AuFe₄Zn₅ [P4/mmm] | ML-r2SCAN | r.m.s. Fermi speed 5.84 ×10⁵ m/s